Neural-network predictions for real and hypothetical materials (not simulated directly):

According to ML-r2SCAN+rVV10 shifted to the HSE06 gap, C26H32Li2O8 in P-1 has a long-wavelength limit of the optical refractive index n∞ of 1.68.